{"formula": "NbSbO5", "sg": "P21/c", "case": "(100) surface", "xc": "ML-r²SCAN", "ionization energy [eV]": 8.0}
{"formula": "K2SbF5", "sg": "P21/c", "case": "(001) surface", "xc": "ML-r²SCAN", "ionization energy [eV]": 6.2}
{"formula": "tetragonal LiBiSiS4 (210) surface", "sg": "P4/nnc", "xc": "ML-r²SCAN", "ionization energy [eV]": 6.0}
{"formula": "monoclinic PtMnIn2O6 (10-1) surface", "sg": "P21/c", "xc": "ML-r2SCAN+U", "ionization energy [eV]": 5.3}
{"formula": "Tl3NbSe4", "sg": "Fdd2", "case": "(012) surface", "xc": "ML-r2SCAN+rVV10", "ionization energy [eV]": 5.4}
{"formula": "hexagonal ordered Ba1.5Sr1.5BiN (10-12) surface", "sg": "P63/mmc", "xc": "ML-r2SCAN+rVV10", "ionization energy [eV]": 2.1}
{"formula": "triclinic Na2S2O7 (140) surface", "sg": "P-1", "xc": "ML-r²SCAN", "ionization energy [eV]": 7.8}
{"formula": "Ag2PbGeS4", "sg": "Ama2", "case": "(010) surface", "xc": "ML-r2SCAN+rVV10", "ionization energy [eV]": 5.7}
{"formula": "K4Cu6Mg2As4SeS12", "sg": "I-42m", "case": "(100) surface", "xc": "ML-r²SCAN", "ionization energy [eV]": 4.3}
{"formula": "rhombohedral ordered K0.6Na0.4SbS2 (10-14) surface", "sg": "R-3m", "xc": "ML-r2SCAN+rVV10", "ionization energy [eV]": 4.4}
{"formula": "triclinic YTa3O9 (-112) surface", "sg": "P1", "xc": "ML-r2SCAN+rVV10", "ionization energy [eV]": 6.9}
{"formula": "La2Sn3Te6", "sg": "C2/m", "case": "(10-1) surface", "xc": "ML-r2SCAN+rVV10", "ionization energy [eV]": 4.7}
{"formula": "monoclinic C7H5O2Cl (100) surface", "sg": "P21", "xc": "ML-r2SCAN+rVV10", "ionization energy [eV]": 5.7}
{"formula": "triclinic ReTe2Br12 (001) surface", "sg": "P-1", "xc": "ML-r2SCAN+rVV10", "ionization energy [eV]": 6.7}
{"formula": "monoclinic ZnFeSi2O6 (010) surface", "sg": "C2/c", "xc": "ML-r²SCAN", "ionization energy [eV]": 4.4}
{"formula": "tetragonal CuAuAl2S4 (103) surface", "sg": "I-42m", "xc": "ML-r²SCAN", "ionization energy [eV]": 5.5}
{"formula": "cubic Cd2Mn3O8 (110) surface", "sg": "P4332", "xc": "ML-r2SCAN+U", "ionization energy [eV]": 6.5}
{"formula": "triclinic C18H17Cl2NO5 (011) surface", "sg": "P1", "xc": "ML-r2SCAN+rVV10", "ionization energy [eV]": 5.6}
{"formula": "K3SbSe4", "sg": "Pnma", "case": "(010) surface", "xc": "ML-r2SCAN+rVV10", "ionization energy [eV]": 4.4}
{"formula": "triclinic YZr2ScO7 (11-1) surface", "sg": "P1", "xc": "ML-r²SCAN", "ionization energy [eV]": 6.4}
{"formula": "TiO2", "sg": "I4/m", "case": "(110) surface", "xc": "ML-r²SCAN", "ionization energy [eV]": 7.8}
{"formula": "LiGeS2", "sg": "P-1", "case": "(001) surface", "xc": "ML-r2SCAN+rVV10", "ionization energy [eV]": 5.4}
{"formula": "Zn12Al14O33", "sg": "I-4", "case": "(100) surface", "xc": "ML-r2SCAN+rVV10", "ionization energy [eV]": 6.3}
{"formula": "orthorhombic MnAs2O6 (310) surface", "sg": "Pnnm", "xc": "ML-r²SCAN", "ionization energy [eV]": 6.5}
{"formula": "GeIr2O5", "sg": "R-3m", "case": "(01-12) surface", "xc": "ML-r2SCAN+rVV10", "ionization energy [eV]": 5.2}
{"formula": "triclinic CaV2O6 (110) surface", "sg": "P-1", "xc": "ML-r²SCAN", "ionization energy [eV]": 7.8}
{"formula": "rhombohedral GaIrSe3 (0001) surface", "sg": "R-3", "xc": "ML-r²SCAN", "ionization energy [eV]": 5.1}
{"formula": "orthorhombic BaAu3GaS4 (210) surface", "sg": "Pbca", "xc": "ML-r²SCAN", "ionization energy [eV]": 5.5}
{"formula": "orthorhombic MgBe3O4 (010) surface", "sg": "Pmn21", "xc": "ML-r²SCAN", "ionization energy [eV]": 6.5}
{"formula": "orthorhombic GeO2 (011) surface", "sg": "Pnma", "xc": "ML-r²SCAN", "ionization energy [eV]": 8.8}
{"formula": "orthorhombic ordered Ba0.5Sr0.5PbS3 (100) surface", "sg": "Pmc21", "xc": "ML-r²SCAN", "ionization energy [eV]": 5.1}
{"formula": "triclinic Ru2GeO5 (010) surface", "sg": "P-1", "xc": "ML-r²SCAN", "ionization energy [eV]": 5.3}